Does anyone have the ML-estimated electrical resistivity of Pd₂W₃N [P4₁32, No. 213] handy?
It's 82 μΩ cm.
Does anyone have the ML-estimated electrical resistivity of YTlPd₂ handy?
It's 42.1 μΩ cm.